AgZn4Al2 [R-3m]; ML-r2SCAN; reflectance at a wavelength of 550 nm: 87.2 %
ZnRh6Sr2Ge [C2/m]; ML-r2SCAN; reflectance at a wavelength of 550 nm: 58.8 %
Ag2CuCa4Sb2As6 [Cm]; ML-r2SCAN+rVV10; reflectance at a wavelength of 550 nm: 41.3 %
LiBa2MnS4 [I-42m]; ML-r2SCAN; reflectance at a wavelength of 550 nm: 13.5 %
AuRu2Ba2 [Amm2]; ML-r2SCAN; reflectance at a wavelength of 550 nm: 48.9 %
RuLa2Ge [P21/m]; ML-r2SCAN; reflectance at a wavelength of 550 nm: 51.5 %
Ni3La2Ge2 [C2/m]; ML-r2SCAN; reflectance at a wavelength of 550 nm: 50.4 %
CsCl-type AuSc; ML-r2SCAN; reflectance at a wavelength of 550 nm: 29.1 %
ZrCrRhMg [F-43m]; ML-r2SCAN; reflectance at a wavelength of 550 nm: 47.6 %
Ag5Nb3 [P-1]; ML-r2SCAN; reflectance at a wavelength of 550 nm: 60.1 %
Zn3Pd2Ca2 [C2/m]; ML-r2SCAN; reflectance at a wavelength of 550 nm: 64.2 %
GaMgTbLa [F-43m]; ML-r2SCAN; reflectance at a wavelength of 550 nm: 59.8 %
La2Ni3RuTi4 [P-4m2]; ML-r2SCAN; reflectance at a wavelength of 550 nm: 53.9 %
Ca4Si2NiRh [Pmmm]; ML-r2SCAN; reflectance at a wavelength of 550 nm: 48.0 %
Hf4CSb2V [P-3m1]; ML-r2SCAN; reflectance at a wavelength of 550 nm: 49.5 %
In3ZnMg12 [P4/mmm]; ML-r2SCAN; reflectance at a wavelength of 550 nm: 83.5 %
Y2ZrIn4 [I4/mmm]; ML-r2SCAN; reflectance at a wavelength of 550 nm: 47.2 %
ScPd2RuB [P4/mmm]; ML-r2SCAN; reflectance at a wavelength of 550 nm: 58.0 %
ErMgHg2 [Pmm2]; ML-r2SCAN; reflectance at a wavelength of 550 nm: 60.2 %
Zn9Mn2Y4 [P3]; ML-r2SCAN; reflectance at a wavelength of 550 nm: 56.9 %
Rh3Zn6U2 [Pbcm]; ML-r2SCAN; reflectance at a wavelength of 550 nm: 54.5 %
Au3AgZr6Y4 [Cmcm]; ML-r2SCAN; reflectance at a wavelength of 550 nm: 57.4 %
Sn6V3Sb8 [R-3m]; ML-r2SCAN; reflectance at a wavelength of 550 nm: 62.4 %
Ca2La10Si5BiSb4 [I-4]; ML-r2SCAN; reflectance at a wavelength of 550 nm: 38.9 %
Ni3ZrFr18H2Cl15 [P4]; ML-r2SCAN+rVV10; reflectance at a wavelength of 550 nm: 9.7 %
Al2RbRh4Sc [P4/mmm]; ML-r2SCAN; reflectance at a wavelength of 550 nm: 49.2 %
LiTa2P [R-3m]; ML-r2SCAN; reflectance at a wavelength of 550 nm: 50.1 %
Ca3ScZn8B2Rh [Pnma]; ML-r2SCAN; reflectance at a wavelength of 550 nm: 56.1 %
Au3Pd21Sn8Zr16 [R-3]; ML-r2SCAN; reflectance at a wavelength of 550 nm: 50.1 %
WTl2BiO8 [Cmmm]; ML-r2SCAN; reflectance at a wavelength of 550 nm: 20.4 %
RuNiSrAs2 [I-4m2]; ML-r2SCAN; reflectance at a wavelength of 550 nm: 41.2 %
SrPdZr2 [Cmcm]; ML-r2SCAN; reflectance at a wavelength of 550 nm: 53.1 %